Surrogate-model predictions

Q: What does surrogate HSE06 give for one Na atom in place of a host La atom as a nearest neighbour of substitutional Mg on the Al site in rhombohedral LaAlO3 (remark: shallow levels aren't counted)?
A: The ε(-1/-2) referenced to the valence band edge is 0.78 eV.

Task: estimate the ML-predicted HSE06 result for a nearest-neighbor pair of titanium replacing a scandium atom and rhenium on the scandium site in bixbyite Sc2O3 (remark: shallow levels aren't counted).
Answer: transition level above valence band (+3/+2) 2.91 eV

Task: estimate the surrogate HSE06 result for a single Ge atom replacing Zr with one Sc atom in place of a host Zr atom as its nearest neighbour in HfZrO4 [Pc] (an ordered alloy) (remark: shallow levels aren't counted).
Answer: thermodynamic charge transition level (+1/0) from the valence band 0.63 eV

Task: estimate the estimated HSE06 result for C on O's site next to Fe on Al's site in α-Al2O3 [R-3c] (remark: shallow levels aren't counted).
Answer: transition level above valence band (+2/+1) 2.71 eV

Task: estimate the ML-predicted HSE06 result for the La_Zn-V_Ga complex in crystalline InGaZnO4, with Ga and Zn ordered in rows (remark: shallow levels aren't counted).
Answer: ε(+1/-1) above the valence band maximum 1.43 eV

Q: What does surrogate HSE06 give for the first-neighbour pair formed by the Cu_i defect and one F atom in place of a host O atom in cubic Y2O3 (remark: shallow levels aren't counted)?
A: The transition level above valence band (0/-2) is 5.25 eV.

Q: What does ML-predicted HSE06 give for substitutional scandium on the silicon site neighboring vanadium at an interstitial site in beta-trisilicon tetranitride [P63/m] (remark: shallow levels aren't counted)?
A: The transition level above valence band (0/-1) is 4.23 eV.

Task: estimate the surrogate HSE06 result for N in place of one O atom beside Ca replacing an In atom in bixbyite In2O3 [Ia-3] (remark: shallow levels aren't counted).
Answer: ε(+2/+1) − E_V 1.76 eV

Q: What does ML-estimated HSE06 give for Zn on Si's site next to interstitial H in zinc-blende SiGe [F-43m] (an ordered alloy) (remark: shallow levels aren't counted)?
A: The (0/-1) level measured from the valence band maximum is 0.04 eV.

Task: estimate the estimated HSE06 result for the nearest-neighbour configuration of Te on the O sublattice and the Ag-on-Zn substitution in wurtzite ZnO (remark: shallow levels aren't counted).
Answer: position of the +1/0 level above the VBM 0.9 eV

Task: estimate the ML-HSE06 result for lutetium substituting for gallium paired with a V_As vacancy in zinc-blende GaAs (remark: shallow levels aren't counted).
Answer: energy of the +1/-1 transition above the valence band top 0.73 eV

Task: estimate the ML-HSE06 result for the Sn_Zn-Mn_i complex in zinc-blende ZnTe (remark: shallow levels aren't counted).
Answer: +1/0 level, VBM-referenced 1.59 eV

Task: estimate the ML-predicted HSE06 result for a nearest-neighbor pair of interstitial Mn and a C atom occupying a N site in wurtzite GaN [P63mc] (remark: shallow levels aren't counted).
Answer: E(0/-1) − E_VBM 3.13 eV

Task: estimate the ML-estimated HSE06 result for the Hf_Zr-Fe_i pair in baddeleyite (ZrO2) (remark: shallow levels aren't counted).
Answer: E(0/-1) − E_VBM 5.02 eV

Task: estimate the ML-estimated HSE06 result for the Si_O-Cu_i complex in β-Ga2O3 (remark: shallow levels aren't counted).
Answer: thermodynamic charge transition level (0/-1) from the valence band 3.17 eV

Task: estimate the ML-HSE06 result for a complex of Sn at a site normally held by Zr and La substituting for Si at nearest-neighbour separation in zircon (ZrSiO4) (remark: shallow levels aren't counted).
Answer: energy of the -1/-2 transition above the valence band top 5.63 eV

Q: What does ML-HSE06 give for a complex of a Li_Mo substitution and manganese substituting for molybdenum in molybdenite (MoS2) [P63/mmc] (remark: shallow levels aren't counted)?
A: The thermodynamic 0/-1 level above the valence band is 0.28 eV.

Task: estimate the surrogate HSE06 result for one K atom in an interstitial position and a single Fe atom replacing Al side by side in wurtzite AlN (remark: shallow levels aren't counted).
Answer: transition level for 0/-1 relative to the VBM 5.54 eV

Q: What does estimated HSE06 give for B on Ge's site next to Si on Ge's site in quartz-type GeO2 (remark: shallow levels aren't counted)?
A: The location of ε(0/-1) above the valence band edge is 1.8 eV.

Q: What does ML-estimated HSE06 give for a P atom occupying a Sr site next to substitutional Ta on the Sr sublattice in tetragonal SrTiO3 (remark: shallow levels aren't counted)?
A: The ε(+6/+4) referenced to the valence band edge is 1.77 eV.

Task: estimate the ML-estimated HSE06 result for the Mn_i defect in the first coordination shell of the In_Ge substitutional defect in diamond-cubic Ge [Fd-3m] (remark: shallow levels aren't counted).
Answer: ε(+1/0) − E_V 0.55 eV

Q: What does ML-predicted HSE06 give for fluorine replacing a carbon atom next to an iron atom at an interstitial site in C [Fd-3m] (remark: shallow levels aren't counted)?
A: The ε(-1/-2) referenced to the valence band edge is 5.05 eV.

Q: What does ML-estimated HSE06 give for a nearest-neighbor pair of Zn replacing a Mg atom and a Na_Mg substitution in rock-salt MgO (remark: shallow levels aren't counted)?
A: The thermodynamic 0/-1 level above the valence band is 1.44 eV.

Task: estimate the ML-predicted HSE06 result for the Ga_B-La_B complex in bulk hexagonal BN (remark: shallow levels aren't counted).
Answer: thermodynamic +2/+1 level above the valence band 0.59 eV

Task: estimate the estimated HSE06 result for the C_i-F_i complex in zinc-blende GaP [F-43m] (remark: shallow levels aren't counted).
Answer: +1/0 level relative to the VBM 0.74 eV

Task: estimate the surrogate HSE06 result for a nearest-neighbor pair of a Cr_i interstitial and interstitial chromium in diamond cubic Si [Fd-3m] (remark: shallow levels aren't counted).
Answer: thermodynamic charge transition level (+1/0) from the valence band 0.99 eV

Task: estimate the ML-predicted HSE06 result for the N_O-N_O pair in rutile SnO2 (remark: shallow levels aren't counted).
Answer: +2/0 thermodynamic level (from VBM) 1.85 eV

Q: What does estimated HSE06 give for Sn on Al's site next to Te on As's site in cubic AlAs (remark: shallow levels aren't counted)?
A: The location of ε(+2/0) above the valence band edge is 1.82 eV.

Task: estimate the ML-estimated HSE06 result for the Y_C substitutional defect directly beside substitutional Si on the C site in 4H-SiC [P63mc] (remark: shallow levels aren't counted).
Answer: +2/+1 level relative to the VBM 0.81 eV

Task: estimate the surrogate HSE06 result for C on O's site next to a vacancy of Ti in rutile (TiO2) (remark: shallow levels aren't counted).
Answer: transition level above valence band (+2/0) 2.44 eV

Task: estimate the surrogate HSE06 result for Mg on Si's site next to interstitial Cr in alpha-quartz SiO2 [P3221] (remark: shallow levels aren't counted).
Answer: (+2/+1) level measured from the valence band maximum 0.65 eV

Q: What does ML-HSE06 give for a single H interstitial with an extra N atom between lattice sites as its nearest neighbour in zinc-blende ZnS [F-43m] (remark: shallow levels aren't counted)?
A: The +1/0 thermodynamic level (from VBM) is 0.27 eV.